These calculated values have been blurred a little, so none is exact

Formula & Symmetry & System & Theory & Remark & Result \\
\hline
wurtzite GaN & - & C_N-Zn_Ga pair & approximate HSE06 & - & binding energy when E_F lies at the conduction band's bottom -0.55 eV \\
α-Al2O3 & - & Cu interstitial beside C on the O site & approximate HSE06 & the host may rearrange around C_O–Cu_i(-3); the host may rearrange around Cu_i(-1); a level of C_O–Cu_i may be missing & association energy for C_O(-2) + Cu_i(-1) → C_O–Cu_i(-3) 0.89 eV \\
monoclinic ZrO2 & - & 1NN complex of the Mg-on-Zr substitution with substitutional Cl on the O site & approximate HSE06 & the host may rearrange around Cl_O(+3) & energy gain upon Cl_O(+3) + Mg_Zr(0) → Cl_O–Mg_Zr(+3) 1.69 eV \\
HfO2 & Pca21 & N_O-Ta_Hf complex & approximate HSE06 & - & fixed-charge binding energy (q = +4) -0.76 eV \\
4H-SiC & - & Mg_Si-V_C pair & approximate HSE06 & - & energy gain upon Mg_Si(-2) + v_C(0) → Mg_Si–v_C(-2) 1.74 eV \\